Estimates for ideal, clean interfaces

Q: What does ML-predicted r²SCAN+rVV10 give for a hexagonal Sr(10-11)/tetragonal CdSiAs2(110) junction (remark: this method failed a lab check: work of separation)?
A: The work of separation is 1.58 J/m².

Q: What does ML-predicted r²SCAN+rVV10 give for Cmcm NbB(010) on P-3m1 Ta2C(0001)?
A: The work of separation is 5.09 J/m².

Task: estimate the ML-predicted r²SCAN+rVV10 result for Pnnm NiSb2(110) on P63/mcm Zr5Ge3(10-10).
Answer: work of separation 3.06 J/m²

Q: What does ML-predicted r²SCAN+rVV10 give for a cubic Sr3SnO(100)/cubic HoTl(100) junction?
A: The work of separation is 1.91 J/m².

Q: What does ML-predicted r²SCAN+rVV10 give for a B2 HoRh(100)/tetragonal W5Si3(100) junction?
A: The work of separation is 3.92 J/m².

Task: estimate the ML-predicted r²SCAN+rVV10 result for a C49 ZrSi2(010)/tetragonal CuBSe2(110) junction (remark: this method failed a lab check: work of separation).
Answer: work of separation 1.65 J/m²

Task: estimate the ML-predicted r²SCAN+rVV10 result for a hexagonal Zr(0001)/perovskite NdScO3(100) junction (remark: this method failed a lab check: work of separation).
Answer: work of separation 2.31 J/m²

Q: What does ML-predicted r²SCAN+rVV10 give for a CaFe2O4-type SrIn2O4(001)/cubic AgCl(110) junction?
A: The work of separation is 1.09 J/m².

Task: estimate the ML-predicted r²SCAN+rVV10 result for C2/m CuAl(001) on R-3m NaLuS2(10-14) (remark: this method failed a lab check: work of separation).
Answer: work of separation 1.01 J/m²

Q: What does ML-predicted r²SCAN+rVV10 give for a fcc Ni(111)/β-W(111) junction?
A: The work of separation is 4.9 J/m².

Q: What does ML-predicted r²SCAN+rVV10 give for a cubic TiW(110) [bcc (110)]/zircon-type ZrSiO4(100) junction (remark: this method failed a lab check: work of separation)?
A: The work of separation is 1.77 J/m².

Q: What does ML-predicted r²SCAN+rVV10 give for a γ′-Cu3Al(001)/tetragonal Nb5Si3(100) junction?
A: The work of separation is 3.22 J/m².

Task: estimate the ML-predicted r²SCAN+rVV10 result for a Chevrel-phase Mo3Te4(10-11)/rhombohedral CuInO2(01-12) junction (remark: this method failed a lab check: work of separation).
Answer: work of separation 0.53 J/m²

Task: estimate the ML-predicted r²SCAN+rVV10 result for a cubic ScPd3(111)/bcc Na(110) junction.
Answer: work of separation 1.53 J/m²

Task: estimate the ML-predicted r²SCAN+rVV10 result for I4/mcm Ta2Ni(110) on R-3 NiTiO3(0001) (remark: this method failed a lab check: work of separation).
Answer: work of separation 3.58 J/m²

Q: What does ML-predicted r²SCAN+rVV10 give for Fm-3m NdSb(100) on Pm-3m ThRh3(100)?
A: The work of separation is 2.99 J/m².